Surrogate-model predictions

Within estimated r²SCAN+rVV10, HfO2(010) (Pbca) covered by cubic C(110) is found to have a work of separation of 2.5 J/m².

a Sc(0001) coating on PtCoO2(11−20) was studied in estimated r²SCAN+rVV10 (remark: this method has passed no lab check, and failed one on pairs that react), where its work of separation equals 5.1 J/m².